# Output of a DFT surrogate

Calculations on Cu$_{2}$ZnSiTeSe$_{3}$ (Cm, monoclinic) with ML-HSE06 yield an electronic permittivity of 7.76. With ML-r2SCAN+rVV10, we obtain for La4In3GaN8 (Pmc21) a shear modulus of 48.3 GPa.